At the ML-HSE06 + spin-orbit coupling level, the Ga0.0625In0.9375As/Ga0.5In0.5As interface on a (001) GaAs0.25Sb0.75 substrate (remark: this method failed a lab check) shows a hole barrier from the first layer into the second of -0.03 eV.
At the ML-HSE06 + spin-orbit coupling level, the Ga0.8125In0.1875P/In0.4375Ga0.5625As0.5625Sb0.4375 interface on a (001) AlAs0.8125Sb0.1875 substrate (remark: this method failed a lab check) shows a hole barrier from the first layer into the second of -0.86 eV.
According to ML-HSE06 + spin-orbit coupling, the Ga0.875Al0.125Sb/Al0.9375In0.0625Sb interface on a (001) Al0.3125Ga0.6875Sb substrate (remark: this method failed a lab check) has a hole barrier from the first layer into the second of 0.35 eV.
According to ML-HSE06 + spin-orbit coupling, the Ga0.1875In0.8125As/InAs interface on a (001) InAs0.25P0.75 substrate (remark: this method failed a lab check) has a hole barrier from the first layer into the second of -0.05 eV.